Machine-learning estimates, not calculations

crystal & space group & case & theory & result \\
\hline
HfO2 & Pca21 & Cu on Hf's site next to S on O's site & surrogate HSE06 & binding energy of the complex (energy cost of separating the pair) for Cu_Hf (q = -2) + S_O (q = 0) -> (Cu_Hf-S_O) (q = -2) 1.55 eV \\
molybdenite (MoS2) & P6_3/mmc, no. 194 & (C_S + Sn_Mo) complex & surrogate HSE06 & binding energy of the complex (energy cost of separating the pair) for C_S (q = 0) + Sn_Mo (q = 0) -> (C_S-Sn_Mo) (q = 0) 0.6 eV \\
4H-SiC & - & (Si_C + Cr_i) complex & ML-estimated HSE06 & binding energy of the complex (energy cost of separating the pair) for Si_C (q = 0) + Cr_i (q = +2) -> (Si_C-Cr_i) (q = +2) 1.11 eV \\
Si & - & (Ca_Si + Fe_i) complex & ML-HSE06 & binding energy of the complex (energy cost of separating the pair) for Fermi energy at the conduction band edge 0.8 eV \\
ZnO & - & (Ge_Zn + N_O) complex & ML-HSE06 & binding energy of the complex (energy cost of separating the pair) for Fermi energy at mid-gap 1.77 eV \\
bixbyite In2O3 & Ia-3 & Sc on In's site next to Se on O's site & ML-estimated HSE06 & binding energy of the complex (energy cost of separating the pair) for Sc_In (q = 0) + Se_O (q = +6) -> (Sc_In-Se_O) (q = +6) 0.47 eV \\
hafnon (HfSiO4) & - & substitutional W on the Hf site neighboring interstitial vanadium & estimated HSE06 & binding energy of the complex (energy cost of separating the pair) for W_Hf (q = +2) + vanadium_i (q = +2) -> (W_Hf-vanadium_i) (q = +4) -0.98 eV \\
AlN & - & (As_Al + Li_Al) complex & estimated HSE06 & binding energy of the complex (energy cost of separating the pair) for As_Al (q = +2) + Li_Al (q = 0) -> (As_Al-Li_Al) (q = +2) 0.57 eV \\
HfZrO4 & Pc, no. 7 & (Y_Hf + Va_Zr) complex, an ordered alloy & ML-predicted HSE06 & binding energy of the complex (energy cost of separating the pair) for Y_Hf (q = -1) + Va_Zr (q = -1) -> (Y_Hf-Va_Zr) (q = -2) 0.18 eV \\
theta-Al2O3 & - & (As_O + Ge_Al) complex & surrogate HSE06 & binding energy of the complex (energy cost of separating the pair) for As_O (q = +3) + Ge_Al (q = +1) -> (As_O-Ge_Al) (q = +4) -1.43 eV \\
cassiterite (SnO2) & - & (Si_Sn + Ni_i) complex & ML-predicted HSE06 & binding energy of the complex (energy cost of separating the pair) for Si_Sn (q = 0) + Ni_i (q = +1) -> (Si_Sn-Ni_i) (q = +1) 0.66 eV \\
alpha-quartz SiO2 & P3_221, no. 154 & (Ga_Si + Sn_Si) complex & ML-estimated HSE06 & binding energy of the complex (energy cost of separating the pair) for Fermi energy at the conduction band edge -1.11 eV \\
beta-Ga2O3 & - & (S_O + Mn_i) complex & ML-predicted HSE06 & binding energy of the complex (energy cost of separating the pair) for S_O (q = 0) + Mn_i (q = +1) -> (S_O-Mn_i) (q = +1) 0.04 eV \\
cubic Y2O3 & - & (Sb_Y + Va_O) complex & estimated HSE06 & binding energy of the complex (energy cost of separating the pair) for Sb_Y (q = -2) + Va_O (q = 0) -> (Sb_Y-Va_O) (q = -2) 1.82 eV \\
2H-WSe2 & - & (F_Se + La_W) complex & surrogate HSE06 & binding energy of the complex (energy cost of separating the pair) for neutral defects 2.25 eV \\
InP & - & (As_In + Se_P) complex & ML-predicted HSE06 & binding energy of the complex (energy cost of separating the pair) for Fermi energy at the conduction band edge 0.59 eV \\
wurtzite GaN & P63mc & Be on Ga's site next to interstitial Cr & estimated HSE06 & binding energy of the complex (energy cost of separating the pair) for neutral defects 3.8 eV \\
InGaZnO4 & P2/m, no. 10 & (B_Ga + Va_Ga) complex, an ordered alloy & surrogate HSE06 & binding energy of the complex (energy cost of separating the pair) for Fermi energy at mid-gap 0.5 eV \\
tungstenite (WS2) & P6_3/mmc, no. 194 & (Lu_W + Te_S) complex & ML-HSE06 & binding energy of the complex (energy cost of separating the pair) for neutral defects -0.12 eV \\
CdTe & - & (Ba_Cd + Ga_Cd) complex & estimated HSE06 & binding energy of the complex (energy cost of separating the pair) for Fermi energy at the valence band edge 0.17 eV \\
GaAs & - & (Mg_Ga + O_i) complex & surrogate HSE06 & binding energy of the complex (energy cost of separating the pair) for Mg_Ga (q = -1) + O_i (q = 0) -> (Mg_Ga-O_i) (q = -1) 0.3 eV \\
hexagonal La2O3 & P-3m1, no. 164 & (C_O + F_i) complex & surrogate HSE06 & binding energy of the complex (energy cost of separating the pair) for C_O (q = +2) + F_i (q = -1) -> (C_O-F_i) (q = +1) 1.43 eV \\
α-quartz GeO2 & P3_121, no. 152 & (Mg_Ge + N_O) complex & ML-estimated HSE06 & binding energy of the complex (energy cost of separating the pair) for Mg_Ge (q = -1) + N_O (q = 0) -> (Mg_Ge-N_O) (q = -1) 1.08 eV \\
fluorite CaF2 & - & (Lu_Ca + C_i) complex & estimated HSE06 & binding energy of the complex (energy cost of separating the pair) for neutral defects 3.73 eV \\